Approximate values: calculated results with some random noise added.

For Ge in place of Al, Ga or In at the interface of In0.5Al0.5As on In0.5Ga0.5As(001) (0.72×10¹⁴ per cm²), approximate r2SCAN gives the interfacial segregation energy relative to bulk In0.5Ga0.5As as about 0.1 eV.
Approximate HSE06 predicts the interfacial segregation energy relative to bulk GaSb for Se in place of Sb at the interface of InAs on GaSb(001) (1.33×10¹⁴ per cm²) to be -0.18 eV.
System: Al0.25Ga0.75As on (001) GaAs with Bi substitution for As at the interface (1.56×10¹⁴ per cm²); functional: approximate HSE06; interfacial segregation energy relative to bulk Al0.25Ga0.75As: about -0.06 eV.
Evaluating the interfacial segregation energy relative to bulk InP for Zn in place of Ga or In at the interface of In0.5Ga0.5As on InP(001) (0.72×10¹⁴ per cm²) with approximate r2SCAN gives about -0.1 eV.
The approximate r2SCAN segregation energy relative to bulk silicon for the Si0.5Ge0.5/Si(001) heterostructure with an interfacial Ge or Si atom replaced by B (1.69×10¹⁴ per cm²) (remark: the alloy is an ordered stand-in) is -0.22 eV.
Modelling Al0.25Ga0.75N on (0001) GaN with P substitution for N at the interface (0.71×10¹⁴ per cm²) with approximate r2SCAN, one finds that the interfacial segregation energy relative to bulk Al0.25Ga0.75N is -0.3 eV.
The value we adopt for the approximate r2SCAN segregation energy relative to bulk silicon of Ge on (111) Si with Al substitution for either Ge or Si at the interface (1.95×10¹⁴ per cm²) is about -0.6 eV.
Approximate r2SCAN puts the interfacial segregation energy relative to bulk Al0.25Ga0.75N for Be_Al or Be_Ga at the Al0.25Ga0.75N/GaN(0001) interface (2.85×10¹⁴ per cm²) at about 0.02 eV.
We consider Mg in place of Al or Ga at the interface of Al0.25Ga0.75As on GaAs(001) (0.78×10¹⁴ per cm²), for which the approximate r2SCAN interfacial segregation energy relative to bulk GaAs is 0.0 eV.
The approximate HSE06 prediction for the segregation energy relative to bulk silicon of H in an interfacial interstitial site of the Ge-on-Si(001) heterostructure (1.69×10¹⁴ per cm²) is about -0.13 eV.
As for S in place of As at the interface of In0.25Ga0.75As on GaAs(001) (1.56×10¹⁴ per cm²), the interfacial segregation energy relative to bulk In0.25Ga0.75As with approximate r2SCAN comes out at about 0.08 eV.
Next is AlAs on (001) GaAs with O substitution for As at the interface (1.56×10¹⁴ per cm²) (remark: a nearly equal site gives another shift), where approximate r2SCAN puts the interfacial segregation energy relative to bulk GaAs at about -1.00 eV.
Based on approximate r2SCAN, the segregation energy relative to bulk silicon for Na in an interfacial interstitial site of the Si0.5Ge0.5/Si(111) heterostructure (0.65×10¹⁴ per cm²) (remark: the alloy is an ordered stand-in) is estimated at -0.3 eV.
Approximate r2SCAN predicts the interfacial segregation energy relative to bulk GaAs for Si_Al or Si_Ga at the AlAs/GaAs(001) interface (0.78×10¹⁴ per cm²) to be 0.03 eV.
